Surrogate-model predictions

With estimated HSE06, we obtain for an extra, interstitial O atom beside a Ga vacancy in beta-Ga2O3 (C2/m) (remark: shallow levels aren't counted) a transition level below conduction band (+1/0) of 2.6 eV. With ML-estimated HSE06, we obtain for the nearest-neighbour pair of an extra Na atom between lattice sites and an extra H atom between lattice sites in monoclinic ZrO2 a binding energy for E_F pinned at mid-gap of -0.04 eV. With ML-predicted HSE06, we obtain for Zn occupying one Ge site and the Zn_Ge substitutional defect on neighbouring sites in diamond-cubic Ge (remark: shallow levels aren't counted) a thermodynamic charge transition level (-1/-2) from the valence band of 0.15 eV. With ML-estimated HSE06, we obtain for Se on Te's site next to interstitial Te in zinc-blende CdTe (F-43m) (remark: shallow levels aren't counted) a ε(+2/+1) referenced to the valence band edge of 0.14 eV. Calculations on W replacing an In atom beside a Na atom occupying an In site in bixbyite In2O3 with ML-estimated HSE06 (remark: shallow levels aren't counted) yield a ε(+2/+1) referenced to the valence band edge of 0.23 eV. With ML-predicted HSE06, we obtain for Mo on In's site next to N on P's site in zinc-blende InP a binding energy (positive if they attract) (Mo_In(-1) + N_P(0) → Mo_In–N_P(-1)) of 0.41 eV. With estimated HSE06, we obtain for an extra F atom between lattice sites and substitutional S on the O site side by side in bixbyite Sc2O3 a pair binding energy (S_O(0) + F_i(-1) → S_O–F_i(-1)) of 0.46 eV. Calculations on a single N interstitial and Cl substituting for S on neighbouring sites in 2H-MoS2 with ML-predicted HSE06 yield a pair binding energy (Cl_S(+1) + N_i(+1) → Cl_S–N_i(+2)) of -0.24 eV.